According to ML-r2SCAN with HSE06 band edges, CoIn₂ on top of AlGaN₂(101̄0) (remark: this method failed a lab check) has an electron injection barrier of 2.03 eV. According to ML-r2SCAN+rVV10 with HSE06 band edges, Ta₂C(011̄1) on PbSe(100) (remark: this method failed a lab check) has an electron injection barrier of -0.28 eV. According to ML-r2SCAN+rVV10, Pm-3m BaMoO3(100) on R-3 CrCl3(0001) (remark: this method failed a lab check) has a work of separation of 1.03 J m-2. According to ML-r²SCAN, the (111) surface of Rb2AgAlCl6 (Fm-3m) has a surface energy per unit area of 0.19 J m-2.